Crystal & Symmetry & System & Theory & Remark & Result \\
\hline
InAlSb2 & R3m & Al and In on each other's sites, charge: 0 & ML-r2SCAN+rVV10 & - & antisite pair formation energy (nearby sites) -0.11 eV \\
I4/mmm KAgO(110) on Pm-3m NbRh3(100) & - & - & ML-r2SCAN+rVV10 & this method failed a lab check & work of separation 2.10 J/m^2 \\
InAs/CdSe0.5S0.5 heterojunction (substrate: InP(001)) & - & - & ML-HSE06 with spin–orbit coupling & this method failed a lab check & conduction band offset of CdS0.5Se0.5 with respect to InAs 0.20 eV \\
TiZn2Ga & P4/mmm & (103) surface plane & ML-r²SCAN & - & vacuum work function 4.18 eV \\
CoTe6O13 & R-3 & (10-11) surface & ML-r2SCAN+U & - & γ_surf 0.44 J/m^2 \\
Sr4CaHgTeWO12 & P-1 & - & ML-r2SCAN+U and HSE06 & - & static k value 19.5 \\
V2O5 & Pmmn & fluorine atom occupying an oxygen lattice site, in the growth that favours it most & ML-r2SCAN+rVV10 with HSE06 band edges & further charges may be stable & energy of defect formation with the Fermi level at the gap centre -0.51 eV \\
Ag2V4O11 & C2/m & fluorine atom occupying an oxygen lattice site & ML-HSE & further charges may be stable & donor level (+/0) above Ev 1.52 eV \\
low-temperature Ag7PS6 argyrodite & - & - & ML-r²SCAN & - & electron effective mass m* 0.263 m_0 \\
orthorhombic SnS(100) on a rhombohedral Cs2O(0001) substrate & - & - & ML-r2SCAN+rVV10 with HSE06 band edges & - & valence band offset of SnS with respect to Cs2O -0.70 eV \\
interface between CoSn2 and 6H-SiC(0001) & - & - & ML-r2SCAN with HSE06 band edges & this method failed a lab check & electron injection barrier 1.05 eV \\
K2La2IrO7 & R-3c & Mg on La's site, in the growth that favours it most & ML-r2SCAN with HSE06 band edges & further charges may be stable & energy of defect formation with the Fermi level at the gap centre 1.84 eV \\
SrRh2As4 & P-1 & - & ML-r²SCAN & - & shear modulus 48.0 GPa \\
MnCo2P & Fm-3m & - & ML-r²SCAN & - & bulk resistivity at room temperature 15.5 μΩ·cm \\
Ca on CdZnTe2(110) & - & - & ML-r²SCAN & - & interface energy per unit area -3.71 J/m^2 \\
Lu3ZrN4 & R-3m & - & ML-HSE & - & estimated energy gap 0.00 eV \\